These calculated values have been blurred a little, so none is exact

## monoclinic HfO2 in P21/c, complex of one Li atom in an interstitial position and a single S atom replacing O at nearest-neighbour separation
approximate HSE06 results
remark: S_O–Li_i(+5) may not be converged; a level of S_O–Li_i may be missing
depth of the +5/+3 level below the CBM: 4.35 eV